| compound | symmetry | functional | remark | highest Γ-point phonon frequency [cm-1] |
|---|---|---|---|---|
| BaLa2Te4 | Pnma | ML-r2SCAN meta-GGA | without LO-TO splitting | 154 |
| Pd3CuZn | Cmcm | ML-r2SCAN meta-GGA | without LO-TO splitting | 236 |
| NiSn₄P₄ | P1, #1 | ML-r2SCAN meta-GGA | without LO-TO splitting | 337 |
| MnAg₂RhO₄ | P2₁/m, #11 | ML-r2SCAN meta-GGA | without LO-TO splitting | 640 |
| AgPtAl₂Se₄ | I4̄2m, #121 | ML-r2SCAN meta-GGA | without LO-TO splitting | 374 |
| BeZnPo₂ | I4̄2d, #122 | ML-r2SCAN+rVV10 | without LO-TO splitting | 444 |
| cubic ZrV₂O₇ | Pa3̄, #205 | ML-r2SCAN+U | without LO-TO splitting | 1060 |
| Cu₂NO₄ | P1̄, #2 | ML-r2SCAN meta-GGA | without LO-TO splitting | 1485 |
| BaTi2O5 | P-1 | ML-r2SCANh | without LO-TO splitting | 863 |
| La₂CrAlS₆ | C2/m, #12 | ML-r2SCAN meta-GGA | without LO-TO splitting | 397 |
| SbPO4 | Cmcm | ML-r2SCAN+U | without LO-TO splitting | 1176 |
| CsNiF₃ | Pm3̄m, #221 | ML-r2SCAN+U | without LO-TO splitting | 372 |
| CdGa₂SiN₄ | C2/m, #12 | ML-r2SCAN meta-GGA | without LO-TO splitting | 855 |
| Ta2N | P-31m | ML-r2SCAN meta-GGA | without LO-TO splitting | 619 |
| Mg6Sc2SeS10 | P1 | ML-r2SCAN+rVV10 | without LO-TO splitting | 382 |
| BaP₁₀ | Cmc2₁, #36 | ML-r2SCAN meta-GGA | without LO-TO splitting | 483 |
| Bi₃HfNbO₉ | P2₁, #4 | ML-r2SCAN meta-GGA | without LO-TO splitting | 846 |
| SrY₃Se₄ | Cmmm, #65 | ML-r2SCAN+rVV10 | without LO-TO splitting | 223 |
| Mg₃Mn(BF₄)₈ | C2/m, #12 | ML-r2SCAN+rVV10 | without LO-TO splitting | 1278 |
| NdBi₂Te₄ | Pm, #6 | ML-r2SCAN meta-GGA | without LO-TO splitting | 148 |
| BaSeP₂O₇ | P1̄, #2 | ML-r2SCAN+U | without LO-TO splitting | 1246 |
| Au₂SnSe₃ | Cmc2₁, #36 | ML-r2SCAN+rVV10 | without LO-TO splitting | 257 |
| Fe₃TlGe | P6̄m2, #187 | ML-r2SCAN meta-GGA | without LO-TO splitting | 286 |
| MgZn4S5 | P3m1 | ML-r2SCAN+rVV10 | without LO-TO splitting | 413 |